Estimates, from a fitted model

Datasheet — BaSmRbS3
ML-estimated hardness ........ 128 HV

Datasheet — Al8S3
ML-estimated hardness ........ 920 HV

Datasheet — Ni3Mo7
ML-estimated hardness ........ 1871 HV